crystal; space group; system; functional; remark; result
Hf5NRu6; No. 71; -; ML-r²SCAN; -; plasma frequency 4.22 eV
InZn3Mg2; No. 12; (001) slab; ML-r2SCAN+rVV10; -; work function 4.13 eV
amorphous W79Ni12Co9 oxide; -; -; ML-r²SCAN; a learned potential made the glass; static dielectric constant 10.9
ZrK2Te3; No. 12; vacancy on the potassium sublattice (VK), at the chemical potential limit most favorable to the defect; ML-r2SCAN with HSE06 band edges; further charges may be stable; formation energy with Fermi level in mid gap 0.18 eV
Rh2MnSe2; No. 72; -; ML-r²SCAN; -; formation energy -0.38 eV/atom
AlCuK4Te4; No. 23; (010) slab; ML-r²SCAN; -; ionization energy 3.11 eV
In0.0625Ga0.9375As0.125P0.875–AlxGa1−xP (x = 0.5) heterointerface (substrate: GaAs(001)); -; -; ML-HSE06 + SOC; this method failed a lab check; hole barrier from the first layer into the second 0.33 eV
K7GaAs2; C2/m; (201) surface; ML-r²SCAN; -; work function 2.06 eV
MgAu2Al; P63/mmc; (10-10) surface; ML-GGA-PBEsol; -; work function 4.18 eV
Zr2Fe3CoGe4; C222; (010) surface; ML-r²SCAN; -; work function 3.64 eV
magnesium hexafluorotitanate (MgTiF6); No. 148; -; ML-r2SCAN+U; without LO-TO splitting; highest zone-center phonon frequency 661 cm-1
CdSiO3; C2/c; B on Si's site; ML-HSE; further charges may be stable; transition level above valence band (+1/0) 0.60 eV